Machine-learning estimates for materials that may not exist (not first-principles results):

Task: estimate the ML-r2SCAN meta-GGA result for Tl2CsSeF (P21/m).
Answer: ion-clamped dielectric constant (r²SCAN) 6.0

Task: estimate the ML-r2SCAN meta-GGA result for B2GeO5 (P-1).
Answer: ion-clamped dielectric constant (r²SCAN) 3.0

Q: What does ML-HSE06 hybrid DFT give for Y9AlS6N6 (P21)?
A: The ion-clamped dielectric constant is 5.9.

Task: estimate the ML-HSE06 hybrid DFT result for EuAl6SiAg2O13 (P-1).
Answer: ion-clamped dielectric constant 3.3

Task: estimate the ML-HSE06 hybrid DFT result for TiNaCsO3 (Cmcm).
Answer: ion-clamped dielectric constant 3.2

Task: estimate the ML-r2SCAN meta-GGA result for Sr3LuIrO6 (R-3c).
Answer: ion-clamped dielectric constant 4.5

Task: estimate the ML-r²SCAN and r²SCAN+rVV10 result for AgLaSrTe2Se (Cmcm).
Answer: ion-clamped dielectric constant 7.6

Q: What does ML-r²SCAN and HSE06 give for Cu2GeO4 (I41/amd)?
A: The ion-clamped dielectric constant is 4.1.

Q: What does ML-HSE06 hybrid DFT give for Li2Ge2O5 (Ccc2)?
A: The ion-clamped dielectric constant is 2.7.

Q: What does ML-r2SCAN meta-GGA give for BiSn2GaO6 (R3)?
A: The ion-clamped dielectric constant is 5.2.

Task: estimate the ML-r2SCAN meta-GGA result for Hg3Cr4Ca11Se20 (P2).
Answer: ion-clamped dielectric constant (r²SCAN) 7.6

Q: What does ML-HSE06 hybrid DFT give for Mg3CaSiN4 (I41/a)?
A: The ion-clamped dielectric constant is 4.5.

Task: estimate the ML-r2SCAN meta-GGA result for Ba35ZnO36 (Cm).
Answer: ion-clamped dielectric constant 3.9

Q: What does ML-r²SCAN+U and HSE06 give for Sc2Ra2O5 (Imma)?
A: The ion-clamped dielectric constant is 3.9.

Q: What does ML-r2SCAN meta-GGA give for InSr3P3 (Cmce)?
A: The ion-clamped dielectric constant (r²SCAN) is 7.6.

Task: estimate the ML-HSE06, on the structure from r²SCANh result for MoAl2O6 (P42/mnm).
Answer: HSE06 electronic dielectric constant 4.9

Task: estimate the ML-r²SCAN and r²SCAN+rVV10 result for SmRbSe2 (R-3m).
Answer: ion-clamped dielectric constant 5.1

Task: estimate the ML-r²SCAN+U and HSE06 result for CoBiTeO6 (P-31c).
Answer: ion-clamped dielectric constant 5.0

Q: What does ML-r²SCAN+U and HSE06 give for TaTeMoRuO8 (P21)?
A: The ion-clamped dielectric constant is 5.8.

Task: estimate the ML-r2SCAN meta-GGA result for In2Tl4La2BaS13 (Pbam).
Answer: ion-clamped dielectric constant 8

Q: What does ML-r2SCAN meta-GGA give for Al2In2CuSb2PTe2 (I-4m2)?
A: The ion-clamped dielectric constant (r²SCAN) is 11.

Task: estimate the ML-r2SCAN meta-GGA result for Sr2Ta2O7 (Imma).
Answer: ion-clamped dielectric constant 4.3

Q: What does ML-r²SCANh give for CaZnSn2P4 (I-4)?
A: The ion-clamped dielectric constant is 9.

Q: What does ML-r²SCAN and r²SCAN+rVV10 give for CdMg8Te6Se2S (P-4m2)?
A: The ion-clamped dielectric constant is 5.0.